Rough figures, taken from calculations and perturbed at random

monoclinic HfO2, extra, interstitial O atom beside W on the Hf site by approximate HSE06 → complex binding energy for total charge +3 -0.58 eV
HfZrO4 in Pc, V_O-V_O pair, an ordered alloy by approximate HSE06 → binding energy for E_F pinned at mid-gap -0.05 eV
zinc-blende GaAs in F-43m, In replacing a Ga atom paired with a vacancy on the Ga site by approximate HSE06 (remark: In_Ga–v_Ga can rearrange into a lower defect; v_Ga can rearrange into a lower defect) → stabilization energy of the pair in In_Ga(0) + v_Ga(-3) → In_Ga–v_Ga(-3) -0.19 eV
rhombohedral LaAlO3 in R-3c, F in place of one O atom paired with substitutional N on the O sublattice by approximate HSE06 (remark: the host may rearrange around F_O–N_O(+2)) → energy lowering upon pairing, F_O(+1) + N_O(+1) → F_O–N_O(+2) -0.3 eV
α-Al2O3 in R-3c, Ge atom occupying an Al site paired with La replacing an Al atom by approximate HSE06 → charge-neutral pair binding energy 0.03 eV
hexagonal BN, V_B-V_N pair by approximate HSE06 (remark: v_B can rearrange into a lower defect) → binding energy (positive if they attract) (v_B(-1) + v_N(+1) → v_B–v_N(0)) 4.79 eV
β-Ga2O3, carbon atom occupying an oxygen site next to a vacant oxygen site by approximate HSE06 → defect-pair binding energy for C_O(0) + v_O(+2) → C_O–v_O(+2) 0.41 eV
silicon, one O atom in an interstitial position immediately neighbouring substitutional N on the Si site by approximate HSE06 → binding energy evaluated at the conduction band's bottom 1.06 eV
molybdenite (MoS2) in P63/mmc, C_S substitution next to a F_S substitution by approximate HSE06 → binding energy of the pair in charge state 0 0.31 eV
α-quartz SiO2 in P3221, C_O-P_Si complex by approximate HSE06 (remark: C_O–P_Si(-1) is lower with its parts further apart) → fixed-charge binding energy (q = -1) 3.15 eV
monoclinic ZrO2, Ga on Zr's site next to Sc on Zr's site by approximate HSE06 (remark: the host may rearrange around Ga_Zr–Sc_Zr(0)) → neutral complex dissociation energy 1.84 eV
zinc-blende ZnS, V_Zn defect and a single Ag atom replacing Zn on neighbouring sites by approximate HSE06 (remark: Ag_Zn–v_Zn can rearrange into a lower defect) → binding energy (positive if they attract) (Ag_Zn(-1) + v_Zn(-2) → Ag_Zn–v_Zn(-3)) -0.95 eV
hexagonal GaN, nearest-neighbor pair of a V_Ga vacancy and a Si_Ga substitution by approximate HSE06 → binding energy (positive if they attract) (Fermi level at mid-gap) 1.28 eV
4H-SiC in P63mc, substitutional B on the Si site immediately neighbouring Ga substituting for Si by approximate HSE06 → energy gain upon B_Si(-1) + Ga_Si(-1) → B_Si–Ga_Si(-2) -0.71 eV
zinc-blende InP, Sn on the In sublattice immediately neighbouring a single Se atom replacing P by approximate HSE06 → pair binding energy at total charge +2 -1.13 eV
rutile SnO2, nearest-neighbour pair of Zn on the Sn sublattice and a single O vacancy by approximate HSE06 → pair binding energy (Zn_Sn(0) + v_O(+2) → Zn_Sn–v_O(+2)) 1.09 eV
bulk 2H-WSe2, V_W vacancy beside a vacancy on the selenium site by approximate HSE06 (remark: the host may rearrange around v_Se–v_W(-2)) → pair binding energy at total charge -2 1.84 eV
germanium, As replacing a Ge atom paired with an In atom occupying a Ge site by approximate HSE06 → equilibrium binding energy at the conduction band's bottom 0.95 eV
β-Si3N4, B_Si-Hf_Si complex by approximate HSE06 (remark: some electrons of B_Si–Hf_Si(-2) may be the host's own) → binding energy for B_Si(-1) + Hf_Si(-1) → B_Si–Hf_Si(-2) -0.63 eV
zinc-blende SiGe, complex of substitutional As on the Si sublattice and P on the Si site, an ordered alloy by approximate HSE06 (remark: As_Si–P_Si can rearrange into a lower defect; P_Si(+1) can rearrange into a lower defect) → binding energy when E_F lies at the valence band's top -0.15 eV
diamond, Mg replacing a C atom beside B on the C site by approximate HSE06 → binding energy (positive if they attract) (B_C(-1) + Mg_C(+1) + h⁺ → B_C–Mg_C(+1)) 2.68 eV
wurtzite AlN in P63mc, B on Al's site next to Ge on Al's site by approximate HSE06 → charge-conserving binding energy for B_Al(0) + Ge_Al(+1) → B_Al–Ge_Al(+1) 0.18 eV
sinoite (Si2N2O), C at a site normally held by N next to the P_Si substitutional defect by approximate HSE06 → binding energy of the complex formed via C_N(-1) + P_Si(-1) → C_N–P_Si(-2) -0.13 eV
B1 MgO, Na substituting for Mg next to one Sc atom in place of a host Mg atom by approximate HSE06 → binding energy at E_F = mid-gap 0.28 eV
hexagonal La2O3 in P-3m1, single Al atom replacing La paired with Sr at a site normally held by La at nearest-neighbour distance by approximate HSE06 → binding energy (attraction positive) for Al_La(0) + Sr_La(-1) → Al_La–Sr_La(-1) -0.25 eV
zircon-type HfSiO4, one Ti atom in place of a host Hf atom with the B_Si substitutional defect as its nearest neighbour by approximate HSE06 → binding energy (positive if they attract) (B_Si(-1) + Ti_Hf(0) → B_Si–Ti_Hf(-1)) 0.03 eV
CuAu-I ordered InGaAs2, one Be atom in place of a host Ga atom with substitutional Be on the Ga site as its nearest neighbour, an ordered alloy by approximate HSE06 (remark: Be_Ga–Be_Ga(-2) can rearrange into a lower defect) → binding energy (positive if they attract) (Fermi level at the valence band's top) -0.03 eV